# Surrogate-model predictions for materials that may not exist (not simulated directly)

We ran ML-DFT-r2SCAN on lanthanum vanadate (space group No. 2) and found that its r2SCAN gap without SOC is 3.70 eV. We ran ML-DFT-r2SCAN on Sn2B2O5 (space group P1) and found that its r2SCAN gap without SOC is 2.63 eV. We ran ML-DFT-r2SCAN on AlCo$_{2}$SbTa$_{2}$ (space group No. 122) and found that its r2SCAN gap without SOC is 1.08 eV. We ran ML-DFT-r2SCAN on Cu$_{2}$H$_{8}$Ra$_{3}$ (space group No. 166) and found that its r2SCAN gap without SOC is 2.14 eV. We ran ML-DFT-r2SCAN on Rb2KTaTe4 (space group P1) and found that its r2SCAN gap without SOC is 1.57 eV. When NdFeF6 (space group R-3m) is calculated with ML-DFT-r2SCAN (remark: 4f levels left out), the r2SCAN gap without SOC is 3.04 eV. When H$_{4}$MgNa$_{2}$ (space group No. 142) is calculated with ML-DFT-r2SCAN, the r2SCAN gap without SOC is 4.19 eV. When ZnSi7Sn2Se18 (space group P1) is calculated with ML-DFT-r2SCAN, the r2SCAN gap without SOC is 1.53 eV.